Learned estimates of DFT results:

trigonal Hf4Sc12Al6Cu9Ir6 (P-3m1) | ML-DFT-r2SCAN | wavelength of the reflectance dip: 462 nm